Estimated by a model fitted to DFT

Q: What does ML-HSE06 give for Zr(Ga)-Fe(Ga) in α-GaN (remark: shallow levels aren't counted)?
A: The (+/0) charge transition level above the VBM is 2.13 eV.

Task: estimate the ML-estimated HSE06 result for Cl on O's site next to Zn on Zr's site in monoclinic ZrO2 (space group P21/c) (remark: shallow levels aren't counted).
Answer: (3+/+) charge transition level above the VBM 0.65 eV

Task: estimate the surrogate HSE06 result for Lu on Si's site next to P on O's site in alpha-quartz SiO2 (space group P3221) (remark: shallow levels aren't counted).
Answer: (3+/2+) charge transition level above the VBM 1.18 eV

Task: estimate the surrogate HSE06 result for W(Mo)-Ca(Mo) in 2H-MoS2 (space group P6_3/mmc, hexagonal) (remark: shallow levels aren't counted).
Answer: (-/2-) charge transition level above the VBM 0.59 eV

Q: What does estimated HSE06 give for Mo(Hf)-Hf(O) in o-HfO2 (space group Pca2_1, orthorhombic) (remark: shallow levels aren't counted)?
A: The (8+/6+) charge transition level above the VBM is 1.73 eV.

Q: What does surrogate HSE06 give for Re on Zr's site next to a vacancy of Hf in HfZrO4 (space group Pc) (an ordered alloy) (remark: shallow levels aren't counted)?
A: The (4-/5-) charge transition level above the VBM is 5.13 eV.

Task: estimate the surrogate HSE06 result for K(Ga)-Fe(Ga) in monoclinic Ga2O3 (remark: shallow levels aren't counted).
Answer: (2+/+) charge transition level above the VBM 0.41 eV

Task: estimate the estimated HSE06 result for Cu on Zn's site next to interstitial Na in wurtzite ZnO (space group P63mc) (remark: shallow levels aren't counted).
Answer: (+/0) charge transition level above the VBM 1.86 eV

Task: estimate the estimated HSE06 result for Y(Ga)-O(P) in 3C-GaP (remark: shallow levels aren't counted).
Answer: (0/-) charge transition level above the VBM 1.39 eV

Task: estimate the ML-HSE06 result for W(Ti)-Na(Sr) in tetragonal TiSrO3 (remark: shallow levels aren't counted).
Answer: (0/-) charge transition level above the VBM 3.37 eV

Task: estimate the ML-HSE06 result for Sc on In's site next to interstitial Cr in InGaZnO4 (space group P2/m) (an ordered alloy) (remark: shallow levels aren't counted).
Answer: (+/0) charge transition level above the VBM 2.82 eV

Task: estimate the estimated HSE06 result for Ni(i)-Al(Ga) in ZB GaAs (remark: shallow levels aren't counted).
Answer: (+/0) charge transition level above the VBM 0.19 eV

Task: estimate the ML-estimated HSE06 result for La(Ti)-Be(Ti) in anatase (TiO2) (remark: shallow levels aren't counted).
Answer: (0/-) charge transition level above the VBM 1.18 eV

Q: What does surrogate HSE06 give for Be on Si's site next to interstitial F in 3C-SiC (space group F-43m) (remark: shallow levels aren't counted)?
A: The (0/-) charge transition level above the VBM is 1.4 eV.

Task: estimate the ML-estimated HSE06 result for H(i)-Sn(Al) in alpha-Al2O3 (space group R-3c, rhombohedral) (remark: shallow levels aren't counted).
Answer: (-/2-) charge transition level above the VBM 6.6 eV

Q: What does estimated HSE06 give for Cl(Si)-C(Si) in Si-I (remark: shallow levels aren't counted)?
A: The (2+/+) charge transition level above the VBM is 0.24 eV.